# Values estimated by a neural network (not calculations)

interface of SiGe (Ge fraction 0.4375) with Pb on Ge(001) / ML-HSE06+SOC (remark: this method failed a lab check) / conduction-band edge of Pb above that of Si₀.₅₆₂₅Ge₀.₄₃₇₅ 0.23 eV
interface of AlAsP (P fraction 0.25) with In₀.₈₇₅Al₀.₁₂₅As₀.₄₃₇₅P₀.₅₆₂₅ on GaAs(110) / ML-HSE06+SOC (remark: this method failed a lab check) / conduction-band edge of In₀.₈₇₅Al₀.₁₂₅As₀.₄₃₇₅P₀.₅₆₂₅ above that of AlAs₀.₇₅P₀.₂₅ -0.21 eV
interface of AlAsSb (Sb fraction 0.875) with In₀.₆₈₇₅Al₀.₂₅Ga₀.₀₆₂₅As₀.₉₃₇₅P₀.₀₆₂₅ on InAs(001) / ML-HSE06+SOC (remark: this method failed a lab check) / conduction-band edge of In₀.₆₈₇₅Al₀.₂₅Ga₀.₀₆₂₅As₀.₉₃₇₅P₀.₀₆₂₅ above that of AlAs₀.₁₂₅Sb₀.₈₇₅ -1.02 eV
interface of ZnCdSe (Zn fraction 0.4375) with InAsSb (Sb fraction 0.125) on Zn₀.₆₂₅Cd₀.₃₇₅Se(001) / ML-HSE06+SOC (remark: this method failed a lab check) / conduction-band edge of InAs₀.₈₇₅Sb₀.₁₂₅ above that of Zn₀.₄₃₇₅Cd₀.₅₆₂₅Se -0.37 eV
In0.4375Ga0.5625As0.6875P0.3125/AlAs0.4375P0.5625 on ZnS0.5Se0.5(001) / ML-HSE06+SOC (remark: this method failed a lab check) / conduction-band edge of AlAs₀.₄₃₇₅P₀.₅₆₂₅ above that of In₀.₄₃₇₅Ga₀.₅₆₂₅As₀.₆₈₇₅P₀.₃₁₂₅ -0.07 eV
Al0.6875Ga0.3125Sb/AlAs0.4375Sb0.5625 on InP(001) / ML-HSE06+SOC (remark: this method failed a lab check) / conduction-band edge of AlAs₀.₄₃₇₅Sb₀.₅₆₂₅ above that of Al₀.₆₈₇₅Ga₀.₃₁₂₅Sb -0.03 eV
interface of AlGaAs (Al fraction 0.4375) with InGaAs (In fraction 0.125) on GaAs(110) / ML-HSE06+SOC (remark: this method failed a lab check) / conduction-band edge of In₀.₁₂₅Ga₀.₈₇₅As above that of Al₀.₄₃₇₅Ga₀.₅₆₂₅As -0.47 eV
interface of SiGe (Ge fraction 0.9375) with AlAsSb (Sb fraction 0.0625) on GaAs(001) / ML-HSE06+SOC (remark: this method failed a lab check) / conduction-band edge of AlAs₀.₉₃₇₅Sb₀.₀₆₂₅ above that of Si₀.₀₆₂₅Ge₀.₉₃₇₅ -0.06 eV
interface of SiGe (Ge fraction 0.84375) with SiGe (Ge fraction 0.03125) on Si₀.₂₅Ge₀.₇₅(110) / ML-HSE06+SOC (remark: this method failed a lab check) / conduction-band edge of Si₀.₉₆₈₇₅Ge₀.₀₃₁₂₅ above that of Si₀.₁₅₆₂₅Ge₀.₈₄₃₇₅ -0.46 eV
interface of In₀.₂₅Al₀.₆₈₇₅Ga₀.₀₆₂₅As with ZnSeTe (Te fraction 0.25) on ZnTe(110) / ML-HSE06+SOC (remark: this method failed a lab check) / conduction-band edge of ZnSe₀.₇₅Te₀.₂₅ above that of In₀.₂₅Al₀.₆₈₇₅Ga₀.₀₆₂₅As -0.11 eV
Si0.0625Ge0.9375/Si0.65625Ge0.21875Sn0.125 on Si0.03125Ge0.96875(110) / ML-HSE06+SOC (remark: this method failed a lab check) / conduction-band edge of Si₀.₆₅₆₂₅Ge₀.₂₁₈₇₅Sn₀.₁₂₅ above that of Si₀.₀₆₂₅Ge₀.₉₃₇₅ -0.20 eV
interface of InGaAs (In fraction 0.3125) with MgSe on GaAs(001) / ML-HSE06+SOC (remark: this method failed a lab check) / conduction-band edge of MgSe above that of In₀.₃₁₂₅Ga₀.₆₈₇₅As 0.71 eV
interface of ZnCdSe (Zn fraction 0.3125) with In₀.₄₃₇₅Ga₀.₅₆₂₅As₀.₇₅Sb₀.₂₅ on GaSb(001) / ML-HSE06+SOC (remark: this method failed a lab check) / conduction-band edge of In₀.₄₃₇₅Ga₀.₅₆₂₅As₀.₇₅Sb₀.₂₅ above that of Zn₀.₃₁₂₅Cd₀.₆₈₇₅Se -0.22 eV
interface of Ge with SiGe (Ge fraction 0.9375) on Zn₀.₁₈₇₅Mg₀.₈₁₂₅S(110) / ML-HSE06+SOC (remark: this method failed a lab check) / conduction-band edge of Si₀.₀₆₂₅Ge₀.₉₃₇₅ above that of Ge -0.01 eV
InN/AlAs0.5625P0.4375 on In0.25Ga0.75As(001) / ML-HSE06+SOC (remark: this method failed a lab check) / conduction-band edge of AlAs₀.₅₆₂₅P₀.₄₃₇₅ above that of InN 0.87 eV
interface of In₀.₁₂₅Ga₀.₈₇₅As₀.₈₁₂₅P₀.₁₈₇₅ with GaAsSb (Sb fraction 0.6875) on InP(001) / ML-HSE06+SOC (remark: this method failed a lab check) / conduction-band edge of GaAs₀.₃₁₂₅Sb₀.₆₈₇₅ above that of In₀.₁₂₅Ga₀.₈₇₅As₀.₈₁₂₅P₀.₁₈₇₅ 0.36 eV